Estimated by a model fitted to DFT

| Crystal | Functional | Remark | Work of separation [J/m²] |
|---|---|---|---|
| orthorhombic Bi2SiO5(110)/antifluorite Mg2Si(110) | ML-r2SCAN+rVV10 | - | 1.85 |
| bcc W(110)/AuCu3-type TmIn3(110) | ML-r2SCAN+rVV10 | - | 3.11 |
| hexagonal PtSn(10-11)/cubic CaSe(100) | ML-r2SCAN+rVV10 | this method failed a lab check: work of separation | 1.2 |
| cubic ScPt3(111)/cubic ScAl3(111) | ML-r2SCAN+rVV10 | - | 4.33 |
| Hf(0001)/V-terminated VB2(0001) stack | ML-r2SCAN+rVV10 | this method has passed no lab check, and failed one on pairs that react | 4.72 |
| Fm-3m InTe(100) on I41/amd Zr9S2(001) | ML-r2SCAN+rVV10 | - | 2.56 |
| Fm-3m Th(111) on Fm-3m ThO2(111) | ML-r2SCAN+rVV10 | this method failed a lab check: work of separation | 1.24 |
| orthorhombic MoO3(100)/cubic SnTe(110) | ML-r2SCAN+rVV10 | - | 0.34 |
| fcc Al(100)/α2-Ti3Al(0001) | ML-r2SCAN+rVV10 | - | 3.43 |
| Fm-3m PtIn2(111) on P63/mmc La(0001) | ML-r2SCAN+rVV10 | - | 2.15 |
| CsCl-type NdZn(100)/hexagonal Zr5Al3C(10-10) | ML-r2SCAN+rVV10 | - | 2.62 |
| kagome CoSn(10-10)/tetragonal K2PdCl4(001) | ML-r2SCAN+rVV10 | this method failed a lab check: work of separation | 0.32 |
| C15 YPt2(110)/tetragonal Nb5Te4(110) | ML-r2SCAN+rVV10 | - | 1.72 |
| tetragonal NbAs(101)/bcc Mo(110) | ML-r2SCAN+rVV10 | - | 4.25 |
| fcc Cu(100)/hexagonal CuScO2(11-20) | ML-r2SCAN+rVV10 | this method failed a lab check: work of separation | 1.27 |
| Cmcm BaPd(010) on Pm-3m TiRe(110) | ML-r2SCAN+rVV10 | - | 1.98 |
| AlB2-type YSi2(11-20)/orthorhombic Zr2Se(010) | ML-r2SCAN+rVV10 | - | 2.27 |
| P6/mmm TiB2(0001) on F-43m YNiSb(110) | ML-r2SCAN+rVV10 | this method failed a lab check: work of separation | 3.46 |
| P21/m Nb2Se3(10-1) on P63/mmc Co(10-10) | ML-r2SCAN+rVV10 | - | 1.45 |
| Zn(0001)/Mo-terminated Mo3Si(001) stack | ML-r2SCAN+rVV10 | this method has passed no lab check, and failed one on pairs that react | 2.98 |
| hexagonal VB2(10-11)/hexagonal ScTe(10-13) | ML-r2SCAN+rVV10 | - | 2.26 |
| orthorhombic FeB(110)/δ-NbN(100) | ML-r2SCAN+rVV10 | - | 2.44 |
| tetragonal Mo5Si3(100)/SiO2(001) (P4_12_12) | ML-r2SCAN+rVV10 | this method failed a lab check: work of separation | 2.4 |
| fcc Pd(100)/trigonal SiTe2(0001) | ML-r2SCAN+rVV10 | - | 2.35 |
| Fm-3m CoSi2(111) on I4/mmm TaNi2(110) | ML-r2SCAN+rVV10 | - | 4.21 |
| orthorhombic CaAg(010)/trigonal Ta2C(0001) | ML-r2SCAN+rVV10 | - | 2.09 |
| Pm-3n Nb3Au(110) on Fm-3m Th(100) | ML-r2SCAN+rVV10 | - | 3.31 |
| cubic FeRh(100)/trigonal MgAl2C2(0001) | ML-r2SCAN+rVV10 | this method failed a lab check: work of separation | 2.84 |
| Cu3Au-type PaIr3(110)/rhombohedral RbYS2(10-14) | ML-r2SCAN+rVV10 | this method failed a lab check: work of separation | 1.85 |
| cubic TaN(100)/cubic antiperovskite Ca3PN(100) | ML-r2SCAN+rVV10 | this method failed a lab check: work of separation | 1.56 |
| cubic ZnGa2O4(100)/orthorhombic Ba2PdF6(100) | ML-r2SCAN+rVV10 | - | 2.06 |
| Pnma TiB(001) on Fm-3m SrS(100) | ML-r2SCAN+rVV10 | this method failed a lab check: work of separation | 1.26 |